A fitted model's guesses for known or invented materials:

* potassium sulfide (KS₂) in Pnnm, orthorhombic: ML-r²SCAN (remark: without LO-TO splitting) top zone-centre optical mode 548 cm^-1
* sodium platinum oxide (Na₂PtO₂) in Immm, orthorhombic: ML-r²SCAN (remark: without LO-TO splitting) top zone-centre optical mode 569 cm^-1